Surrogate-model predictions:

Cu2Rh3 (103) (I4/mmm, tetragonal)
functional: an ML model of the study of adsorption in HSE06+D4 (starting from r2SCAN's structures)
adsorption energy of OH by HSE06+D4: -0.21 eV

Zr5ZnGa4N7 (110) (I-4, tetragonal)
functional: ML-RPBE
adsorption energy of OH by RPBE: -1.17 eV

ZnIn2Te4 (zinc indium telluride) (I-42m, tetragonal), (211) surface
functional: an ML model of the study of adsorption in HSE06 (starting from r2SCAN+rVV10's structures)
adsorption energy of S by HSE06: 0.36 eV

Ir5In (100) (Cmmm, orthorhombic)
functional: ML-r2SCAN
adsorption energy of F by r2SCAN: 0.02 eV

CePd3As4 (211) (Pm-3n, cubic)
functional: ML-r2SCAN
adsorption energy of CO by r2SCAN: -1.07 eV

Ca3Au8 (114) (Immm, orthorhombic)
functional: ML-r2SCAN
adsorption energy of O by r2SCAN: 0.23 eV

Co4ScTe7 (0001) (P3m1, trigonal)
functional: ML-RPBE
adsorption energy of C by RPBE: 4.17 eV

MgFeGa (107) (I4/mmm, tetragonal)
functional: ML-RPBE
adsorption energy of H by RPBE: -0.34 eV